Estimates for ideal, clean interfaces

With ML-predicted r2SCAN+rVV10, we obtain for MgCu2-type HfMo<sub>2</sub>(100) grown on cubic PbF<sub>2</sub>(111) (remark: this method failed a lab check: work of separation) a work of separation per unit area of 1.96 J m⁻².
Calculations on cubic RuTe<sub>2</sub>(100) grown on orthorhombic KO(010) with ML-predicted r2SCAN+rVV10 yield a work of separation per unit area of 0.44 J m⁻².
With ML-predicted r2SCAN+rVV10, we obtain for R-3m Ti5Al2C3(0001) on R-3m RbHoS2(0001) (remark: this method failed a lab check: work of separation) a work of separation per unit area of 0.34 J m⁻².
Calculations on I4/mcm CuAl2(101) on R-3m RbTmS2(10-11) with ML-predicted r2SCAN+rVV10 (remark: this method failed a lab check: work of separation) yield a work of separation per unit area of 0.85 J m⁻².
Calculations on tetragonal TiAl(001) grown on hexagonal Co(0001) with ML-predicted r2SCAN+rVV10 yield a work of separation per unit area of 5.05 J m⁻².
With ML-predicted r2SCAN+rVV10, we obtain for cubic PrH<sub>2</sub>(111) grown on monoclinic TaSb<sub>2</sub>(001) a work of separation per unit area of 2.1 J m⁻².
With ML-predicted r2SCAN+rVV10, we obtain for body-centered cubic Na(111) grown on B2 NdZn(111) a work of separation per unit area of 1.05 J m⁻².
With ML-predicted r2SCAN+rVV10, we obtain for Fd-3m ZrW2(110) on Ia-3 Gd2O3(110) (remark: this method failed a lab check: work of separation) a work of separation per unit area of 2.81 J m⁻².
With ML-predicted r2SCAN+rVV10, we obtain for face-centered cubic Rh(100) grown on calcium ferrite-type SrIn<sub>2</sub>O<sub>4</sub>(001) (remark: this method failed a lab check: work of separation) a work of separation per unit area of 1.99 J m⁻².
With ML-predicted r2SCAN+rVV10, we obtain for F-43m InAs(100) on Fm-3m NaCl(100) a work of separation per unit area of 0.24 J m⁻².
With ML-predicted r2SCAN+rVV10, we obtain for orthorhombic ZrPtGe(101) grown on AlB2-type ThNi<sub>2</sub>(0001) a work of separation per unit area of 3.8 J m⁻².
With ML-predicted r2SCAN+rVV10, we obtain for tetragonal Cu<sub>2</sub>WS<sub>4</sub>(001) grown on cubic ThO<sub>2</sub>(110) a work of separation per unit area of 0.56 J m⁻².
Calculations on cubic PtP<sub>2</sub>(110) grown on tetragonal CuBSe<sub>2</sub>(101) with ML-predicted r2SCAN+rVV10 yield a work of separation per unit area of 1.48 J m⁻².
With ML-predicted r2SCAN+rVV10, we obtain for orthorhombic CrB(111) grown on tetragonal MoSi<sub>2</sub>(001) a work of separation per unit area of 3.54 J m⁻².
With ML-predicted r2SCAN+rVV10, we obtain for CuPd(110) on NbSi2(0001) (C40 structure) (remark: this method has passed no lab check, and failed one on pairs that react) an interface separation energy of 3.98 J m⁻².
With ML-predicted r2SCAN+rVV10, we obtain for rhombohedral NaHF<sub>2</sub>(11-20) grown on tetragonal GeO<sub>2</sub>(100) a work of separation per unit area of 0.86 J m⁻².
Calculations on β-Co(111) grown on rhombohedral NaHoS<sub>2</sub>(0001) with ML-predicted r2SCAN+rVV10 (remark: this method failed a lab check: work of separation) yield a work of separation per unit area of 0.44 J m⁻².
Calculations on cubic LaNi<sub>2</sub>(100) grown on hexagonal Cd(0001) with ML-predicted r2SCAN+rVV10 yield a work of separation per unit area of 1.9 J m⁻².
Calculations on hexagonal Ho(10-11) grown on Mn5Si3-type Ti<sub>5</sub>Si<sub>3</sub>(0001) with ML-predicted r2SCAN+rVV10 yield a work of separation per unit area of 2.95 J m⁻².
Calculations on P-3m1 TiTe2(0001) on I4/mcm Ni2B(101) with ML-predicted r2SCAN+rVV10 yield a work of separation per unit area of 1.45 J m⁻².
With ML-predicted r2SCAN+rVV10, we obtain for orthorhombic RuP<sub>2</sub>(101) grown on cubic ZnGa<sub>2</sub>O<sub>4</sub>(100) a work of separation per unit area of 2.17 J m⁻².
Calculations on Cmcm VB(010) on Pnma FeB(110) with ML-predicted r2SCAN+rVV10 yield a work of separation per unit area of 5.01 J m⁻².
With ML-predicted r2SCAN+rVV10, we obtain for hexagonal V<sub>2</sub>AlC(0001) grown on hexagonal SrPd<sub>5</sub>(0001) a work of separation per unit area of 4.81 J m⁻².
Calculations on I41/amd Sn(101) on I-42d CuAlS2(110) with ML-predicted r2SCAN+rVV10 (remark: this method failed a lab check: work of separation) yield a work of separation per unit area of 0.62 J m⁻².